According to ML-r2SCAN+rVV10, a single gallium impurity atom in Bi in R-3m, No. 166 has an E_sol relative to the pure solute element of 0.59 eV.

At the ML-HSE06 level, melt-quenched amorphous silicon aluminum tantalum oxynitride (Si0.64Al0.25Ta0.11O1.068N0.575) (remark: a learned potential made the glass) shows an estimated band gap including tail states of 3.77 eV.

According to ML-r²SCAN, Ga16Ru7Sc6 in Fm-3m, No. 225 has a free-carrier plasma frequency of 2.31 eV.

According to ML-r²SCAN, InZn5La12 in Immm, No. 71 has a free-carrier plasma frequency of 1.74 eV.